Within ML-r²SCAN with hybrid band edges, amorphous HfGeO4 on monolayer WSe2 (remark: a learned potential made the glass; this method failed a lab check) is found to have an electron barrier of 0.66 eV.
Within ML-r²SCAN, Au4Ge4Sc2Y in Immm is found to have a predicted band gap of 0.00 eV.
Within ML-r²SCAN+rVV10 with HSE06 band edges, beryllium(0001) deposited on gallium phosphate (01−12) is found to have an electron barrier of 2.39 eV.
CaGa2I6 in P42/m was studied in ML-r²SCAN+rVV10, where its electron effective mass equals 1.03 electron masses.
Pd3Cu2Ag4 in C2/m was studied in ML-r²SCAN, where its plasma frequency equals 6.07 eV.
Within ML-r²SCAN, AlBMgO4 in Cmcm (for T = 300 K) is found to have an isotopically pure lattice thermal conductivity of 28.4 W/(m K).
Within ML-r²SCAN, zinc carbonate in R-3c (remark: without LO-TO splitting) is found to have a highest zone-center phonon of 1432 cm⁻¹.
Within ML-r²SCAN+rVV10 with HSE06 band edges, the zirconium diselenide monolayer/Nb2CS2 interface (remark: this method failed a lab check) is found to have an electron barrier of 0.74 eV.
the hafnium disulfide monolayer/zirconium ditelluride interface was studied in ML-r²SCAN+rVV10, where its unrelaxed work of separation equals 0.23 J/m².
Within ML-PBEsol + SOC, Pd3Sb8Zn in R-3 is found to have a phonon-limited resistivity at 300 K of 36.6 μΩ cm.
amorphous Zn85Sn15 oxide was studied in ML-r²SCAN+rVV10 (remark: a learned potential made the glass), where its formation energy equals -1.59 eV/atom.
Within ML-r²SCAN+rVV10, Pnma Sr3SiO(100) covered by P4mm lead titanate (100) (remark: this method failed a lab check) is found to have a work of separation of 1.67 J/m².